The numbers that follow are not calculations or measurements: all are machine-learned estimates of what the specified method would give. Some random noise has been added.

Next is substitutional As on the Ge site at the interface that Ge(001) forms with Pt2Ga3 (remark: an idealized interface), where ML-r2SCAN puts the segregation energy (minimum dopant energy over interface sites minus its energy within the semiconductor) at -1.03 eV.
Turning to interstitial F at the Tl/Ge(110) interface (remark: an idealized interface), the ML-r2SCAN interfacial dopant segregation energy amounts to -1.4 eV.
For a system consisting of a single Au interstitial at an interface site in the amorphous Lu0.8Nb0.2O1.7/Ge(001) stack (remark: an idealized interface; a learned potential made the glass), the ML-r2SCAN dopant segregation energy (positive if the dopant prefers the semiconductor interior to every interface site) is -1.25 eV.
In the case of In occupying one Si site placed at the Rh2Si-on-Si(110) interface (remark: an idealized interface), the segregation energy per atom (most stable interface position minus a position inside the semiconductor) from ML-r2SCAN is -1.29 eV.
At the ML-r2SCAN level, the energy of segregation (dopant at the optimal interface site minus dopant in the semiconductor) for the Al_i defect at the junction of amorphous Y0.8Ta0.2O1.7 and SiGe3(001) (remark: an idealized interface; a learned potential made the glass) is -3.91 eV.
If you need the segregation energy (final minus initial energy as the dopant leaves the semiconductor interior for the best interface site) for the W (bcc)/Si(110) heterointerface hosting interstitial C (remark: an idealized interface), ML-r2SCAN gives -2.14 eV.
As for an interface between Pt2Sn3 (relaxed from COD 1522860) and Si(110) containing substitutional Be (remark: an idealized interface), the segregation energy (negative when the best interface site is more stable than a site inside the semiconductor) with ML-r2SCAN comes out at about -1.68 eV.
The entry for Mg substituting for Si where BaSi6 meets Si(001) (remark: an idealized interface) records the ML-r2SCAN minimum segregation energy (interface minus semiconductor interior, at the most favourable site) as about -2.8 eV.
